Learned estimates of DFT results for known or invented materials (not simulated directly)

crystal; method; remark; predicted gap with tail states [eV]
glassy AlGeMgON (18 at.% Al, 13.4 at.% Ge, 10.5 at.% Mg, 45.3 at.% O and 12.8 at.% N); ML-r2SCAN meta-GGA; a learned potential made the glass; 2.92